Estimates for ideal, clean interfaces

[ML-estimated r2SCAN+rVV10] L12 Ni3Si(110) deposited on cubic ScPt3(111): work of separation = 4.11 J m⁻²
[ML-estimated r2SCAN+rVV10] α-Al(100) deposited on hexagonal LaGa2(0001): work of separation = 2.16 J m⁻²
[ML-estimated r2SCAN+rVV10] Pnma LaRhO3(100) on Pm-3m ScF3(110): work of separation = 2.19 J m⁻²
[ML-estimated r2SCAN+rVV10] body-centered cubic Mo(100) deposited on face-centered cubic Pd(100): work of separation = 4.91 J m⁻²
[ML-estimated r2SCAN+rVV10] chalcopyrite CaGeN2(001) deposited on hexagonal MoS2(0001): work of separation = 0.61 J m⁻²
[ML-estimated r2SCAN+rVV10] tetragonal SnO2(110) deposited on cubic AgBr(100): work of separation = 0.73 J m⁻²
[ML-estimated r2SCAN+rVV10] TiSi2(010) [Cmcm] deposited on tetragonal Fe2B(001): work of separation = 4.93 J m⁻²
[ML-estimated r2SCAN+rVV10] Im-3m Li(110) on P6/mmm YSi2(10-11): work of separation = 1.51 J m⁻²